These calculated values have been blurred a little, so none is exact

compound & symmetry & system & method & pairing energy (p-type limit, E_F = E_v, positive if bound) [eV] \\
\hline
wurtzite GaN & P63mc & Sn on Ga's site next to interstitial H & approximate HSE06 & -0.2 \\